In zinc chromate (ZnCrO₄) the ML-estimated incompressibility is 90 GPa at room temperature.
In In₀.₉₈₂Ga₀.₀₀₇₆Pd₀.₈₂₈Au₀.₁₈₂₄ the ML-estimated incompressibility is 100 GPa at room temperature.